Approximate values from a learned model for known or invented materials (not calculations)

At the ML-r2SCAN level, monoclinic Ag₃Bi₂S₈ScZn₂ in Cm shows an ε∞ (r2SCAN) of 8.1.